Predictions of a model fitted to DFT for real and hypothetical materials (not first-principles results):

compound	space group	case	functional	remark	(0/-) CTL above the VBM [eV]
MoSiC₂	R3m, No. 160	C vacancy	ML-hybrid DFT (HSE06)	further charges may be stable	0.42
Ca4TiN4	P-1	C on N's site	ML-hybrid DFT (HSE06)	further charges may be stable	1.33
tin(IV) sulfide	P3̄m1, No. 164	Cr-on-Sn substitution	ML-r2SCAN+rVV10 with HSE06 band edges	further charges may be stable	1.41
SrCa₂Al₂N₄	Pnna, No. 52	Sr antisite on the Ca site	ML-hybrid DFT (HSE06)	further charges may be stable	3.46
Ba₂O₄Ge₅	Cmcm, No. 63	Au-on-Ge substitution	ML-hybrid DFT (HSE06)	further charges may be stable	0.26
La4Zr3O12	P1	Cl on O's site	ML-hybrid DFT (HSE06)	further charges may be stable	4.77
BaSi(PO₄)₂	C2/m, No. 12	Al-on-Si substitution	ML-hybrid DFT (HSE06)	further charges may be stable	0.54
Ba₂PdTiO₆	Fm3̄m, No. 225	Ho-on-O substitution	ML-r2SCAN with HSE06 band edges	further charges may be stable; 4f levels left out	1.86